# ML estimates for real and hypothetical materials (not first-principles results)

When the crystalline NbTaN2/amorphous HfSiO4 interface is calculated with ML-DFT (r2SCAN) (remark: a learned potential made the glass; this method failed a lab check), the Φ_m,eff is 4.9 eV.
When the (210) surface of YAgGa2 [Pnma] is calculated with ML-RPBE, the RPBE-calculated hydrogen adsorption energy ΔE_H* is -0.2 eV.
We ran ML-DFT (r2SCAN) on amorphous Hf71Ba20Ta9 oxide (remark: a learned potential made the glass) and found that its static dielectric constant is 17.
When ThBaSb2 [I4_1/amd] is calculated with ML-DFT (r2SCAN), the m_e* is 0.3 m0.
When Be2MgH6 [Ibam] is calculated with ML-r2SCAN+rVV10, the m_e* is 0.6 m0.
We ran ML-DFT (r2SCAN) on Nb2BaO4 [P2_1/c] and found that its formation energy from the elements is -2.8 eV atom⁻¹.
We ran ML-RPBE on the Sn2InV9(02-21) surface [P-3c1] and found that its RPBE-calculated oxygen adsorption energy ΔE_O* is -2.5 eV.
When the (20-1) surface of MgV2O6 [C2/m] (from the bulk band edges) is calculated with ML-DFT (r2SCAN), the ionization potential (IP) is 9.6 eV.